Estimates, from a fitted model

Columns: ML-estimated volume per atom [Å³/atom]; ML-estimated linear thermal expansion coefficient [×10⁻⁶ K⁻¹]; ML-estimated thermal conductivity [W/(cm K)]; ML-estimated bulk modulus [GPa]; ML-estimated ΔH_f [eV/atom]
Ge2 Os1 15.52 9 0.061 190 -0.10
Rb0.92Na0.08 85.3 64 0.354 2.7 -0.01
Cs3PdCl5 (I4/mcm) 36.0 40 0.0070 12 -1.77
CrFe2 11.64 11 0.168 190 0.04
Cd3 Er2 Ni2 20.0 15 0.261 80 -0.39
Ag2 F5 Gd3 S3 16.59 15 0.0136 80 -2.85
trigonal Al1 Ca1 Ge1 H1 (P3m1, no. 156) 18.09 15 0.0449 49 -0.50
cubic Ru0.8Ir0.2S1.9 (Pa-3, no. 205) 14.85 7.1 0.138 190 -0.64
Al1 Pr1 Te1 27.3 13 0.097 59 -1.19
cubic Li0.05Na1.95Ca2S3O12 (P2_13, no. 198) 12.89 19 0.0171 48 -2.28
orthorhombic Ce1 S1 Sb2 (Pbcm, no. 57) 26.4 15 0.0477 67 -1.24
Ga(HO)3 8.03 17 0.0395 61 -1.48
ordered Na0.5K0.5NO2 15.55 35 0.0170 20 -0.96
Ga0.46In1.54Te3 34.3 11 0.0075 27 -0.47
rhombohedral Cs1 F6 In1 (R-3, no. 148) 17.81 28 0.0129 15 -2.33
F6 H24 I24 P1 S16 24.0 32 0.0092 10 -0.31
SiF2 16.94 25 0.0402 11 -2.71
O4 Sc2 Sr1 12.64 10 0.0448 150 -3.73
La1 Li1 S2 21.9 17 0.0184 54 -2.12
TmCo0.6Fe0.4O3 10.71 9 0.0312 190 -2.77
Co1.95Ni0.05TeO3F2 12.59 14 0.0199 76 -1.65
Gd5Ru1.8V0.2O12 13.10 8 0.0207 150 -3.01
orthorhombic Cd1 Ce1 K1 Se3 (Cmcm, no. 63) 30.0 17 0.0115 28 -1.59
Ce2Al5H7C4O14 11.42 9 0.0352 59 -2.21